Approximate values: calculated results with some random noise added.

In the case of Ar migration by the interstitial mechanism in Sc2O3 (Ia-3, bixbyite, charge 0), the 3D migration energy barrier E$_m$ from approximate r²SCAN is about 2.4 eV.
[approximate r²SCAN] The impurity energy on the Ga sublattice in the first atomic plane of Al$_{0.5}$Ga$_{0.5}$As, referenced to the principal interfacial site for Be in place of Al or Ga at the interface of Al0.5Ga0.5As on GaAs(001) (1.56×10¹⁴ per cm²) is about 0.12 eV.
For the trigonal HfS$_2$(0001)/orthorhombic V$_2$MoO$_8$(010) heterojunction, the conduction-band offset (HfS$_2$ minus V$_2$MoO$_8$) at the approximate r2SCAN+rVV10 with HSE06 band edges level of theory is about 0.5 eV.
Approximate HSE06+SOC puts the dopant segregation energy referenced to the bulk for B for Si in plane 1 (site 1, with 3 Co and 2 Si as neighbours) at a contact of amorphous Co0.50Si0.50 on Si, sample 1 at -0.2 eV.
The predicted ε(0/-) − E$_v$ for a Zn-for-In substitution adjacent to an In monovacancy (Zn$_\text{In}$–V$_\text{In}$) in bixbyite In$_2$O$_3$ (remark: the host may rearrange around Zn_In–v_In(0)), using approximate HSE, is about 1.85 eV.
The entry for interstitial Na at the Si$_{0.5}$Ge$_{0.5}$/Si(111) interface (incorporated dose: 0.65x10^14 at/cm2) (remark: the alloy is an ordered stand-in) records the approximate r²SCAN E(solute at interface) − E(solute in bulk Si$_{0.5}$Ge$_{0.5}$) as 0.0 eV.
The approximate HSE result for the energy change on moving the impurity from the interior of GaAs to the interior of Al$_{0.5}$Ga$_{0.5}$As of the copper interstitial at the interface between Al$_{0.5}$Ga$_{0.5}$As and the GaAs(001) substrate (incorporated dose: 1.56x10^14 at/cm2) is -0.20 eV.
The conduction-band offset (In$_{0.875}$Al$_{0.125}$As$_{0.1875}$P$_{0.8125}$ minus Al$_{0.625}$Ga$_{0.375}$P$_{0.3125}$Sb$_{0.6875}$) that approximate HSE06+SOC assigns to the Al$_{0.625}$Ga$_{0.375}$P$_{0.3125}$Sb$_{0.6875}$–In$_{0.875}$Al$_{0.125}$As$_{0.1875}$P$_{0.8125}$ heterointerface, coherently strained to (001)-oriented InP is -0.52 eV.
In approximate r2SCAN+rVV10 with HSE06 band edges, the valence-band offset (Cu$_3$NbS$_4$ minus TmOI) associated with the cubic Cu$_3$NbS$_4$(100)/tetragonal TmOI(001) heterojunction (remark: 4f levels left out) is 1.94 eV.
Approximate HSE metastable E$_c$ − ε(-/2-) for an Y-for-Zr substitution adjacent to interstitial H (Y$_\text{Zr}$–H$_\text{i}$) in zircon-type ZrSiO$_4$: about 2.09 eV.
If you need the pair binding energy (positive if bound) for neutral pair from neutral constituents for a substitutional Sb impurity adjacent to a substitutional Sb impurity (Sb$_\text{Ge}$–Sb$_\text{Ge}$) in Ge, approximate HSE gives -0.3 eV.
Approximate HSE pair binding energy (positive if bound) for Fermi level at the host's own trapped hole's level for a La-for-Hf substitution adjacent to a Mg-for-Hf substitution (La$_\text{Hf}$–Mg$_\text{Hf}$) in ferroelectric orthorhombic HfO$_2$ (remark: the host may rearrange around La_Hf–Mg_Hf(+2); the host may rearrange around La_Hf(+2); the host may rearrange around Mg_Hf(+1)): 0.89 eV.
Question: For the In$_x$Al$_{1-x}$As (x = 0.625)–AlAs$_{1-x}$Sb$_x$ (x = 0.1875) heterointerface, coherently strained to (001)-oriented InP, what is the conduction-band offset (AlAs$_{0.8125}$Sb$_{0.1875}$ minus In$_{0.625}$Al$_{0.375}$As) in approximate HSE06+SOC? Answer: about 0.5 eV.
At the approximate r²SCAN level, the 3D migration energy barrier E$_m$ for He hopping between interstitial positions in CdTe (neutral) is about 0.86 eV.
Within the approximate HSE approximation, the pair binding energy (positive if bound) for neutral pair from neutral constituents for Te on Sb's site next to interstitial H in zinc-blende GaSb (F-43m) (remark: the host may rearrange around Te_Sb–H_i(0)) takes the value about 1.41 eV.
